Output of a DFT surrogate for possibly hypothetical materials (not simulated directly):

Calculations on Li₃(SO₃)(OH) (P2₁/m, #11) with ML-r²SCAN and r²SCAN+rVV10 yield an electronic permittivity of 2.4.
With ML-DFT-HSE06, we obtain for Mg₄Se₃S (Pmm2, #25) an electronic permittivity of 4.1.
With ML-DFT-HSE06, we obtain for CaCO3 (Pmmn) an electronic permittivity of 2.7.
Calculations on Hg3ZnS4 (Cmcm) with ML-DFT-r2SCAN yield an electronic permittivity of 8.